Estimates, from a fitted model

compound | ML-estimated volume per atom V₀ [Å³]
Zn5As6H22N2O22: 10.64
NbCu<sub>2</sub>ClO<sub>4</sub>: 14.52
BaMnSiHN5: 12.84
Hg<sub>3</sub>Sb<sub>3</sub>Se<sub>5</sub>Br<sub>3</sub>Cl<sub>2</sub>: 28.1
CeTmSe3: 25.9
FeNa<sub>2</sub>Si<sub>3</sub>HO<sub>9</sub>: 11.79
Cl<sub>2</sub>CuMnO<sub>3</sub>Zn: 16.29
NiCsH<sub>3</sub>: 15.81